crystal & space group & system & method & remark & result \\
\hline
monoclinic manganese iron germanide Mn₃FeGe₂ & #8 & (111̄) surface plane & ML-DFT-r2SCAN & - & E_ads of OH (r2SCAN) -0.87 eV \\
orthorhombic Ba₃Cu₂Al₉ intermetallic & #71 & - & ML-DFT-r2SCAN & - & estimated band gap E_g 0.00 eV \\
tetragonal SbSi₂Zr₅ & #105 & (106) surface plane & ML-DFT-r2SCAN & - & electron work function 3.79 eV \\
monoclinic tantalum oxide Ta₂O₅ & #15 & Li interstitial (Liᵢ) & ML-r²SCAN with HSE06 band edges & further charges may be stable & (0/+1) donor level above the valence band 4.46 eV \\
amorphous Pb57Co22Ti21 oxide & - & - & ML-r²SCAN with HSE06's shift & a learned potential made the glass; this method failed a lab check & estimated Tauc band gap 3.07 eV \\
La₀.₅Y₀.₅ScO₃/KNb₀.₅Sb₀.₅O₃ heterojunction (substrate: KTa₀.₅Nb₀.₅O₃(001)) & - & - & an ML model of a dielectric-dependent hybrid with spin–orbit coupling & this method failed a lab check & conduction band offset (KNb₀.₅Sb₀.₅O₃ relative to La₀.₅Y₀.₅ScO₃) -2.10 eV \\
Co2GaB & Amm2 & (100) surface & ML-DFT-r2SCAN & - & electron work function 4.53 eV \\
ZnV2O6 & C2/c & (010) surface, from the bulk band edges & ML-DFT-r2SCAN & - & ionization potential (IP) 8.72 eV \\